Estimates for ideal, clean interfaces

1. monoclinic NbTe2(10-1) deposited on tetragonal Ba2OTe(001): estimated r2SCAN+rVV10 (remark: this method failed a lab check: work of separation) ideal work of separation 0.36 J m-2
2. tetragonal TaO2(101) deposited on cubic HfRu(110): estimated r2SCAN+rVV10 ideal work of separation 2.56 J m-2